Surrogate-model predictions

surrogate r2SCAN+rVV10 predicts that LiTl(110) (Pm-3m) deposited on Rb2P3(001) (Fmmm) (remark: this method failed a lab check: work of separation) has a work of interfacial separation of 0.28 J/m^2.

surrogate r2SCAN+rVV10 predicts that BaS(100) (Fm-3m) deposited on SiC(100) (F-43m) has a work of interfacial separation of 2.01 J/m^2.

surrogate r2SCAN+rVV10 predicts that Hf3AlN(010) (Cmcm) deposited on Co2AlSi2(0001) (P-3m1) has a work of interfacial separation of 4.19 J/m^2.

surrogate r2SCAN+rVV10 predicts that V2AlC(0001) (P63/mmc) deposited on GaAs(111)B (F-43m) (remark: this method failed a lab check: work of separation) has a work of interfacial separation of 3.46 J/m^2.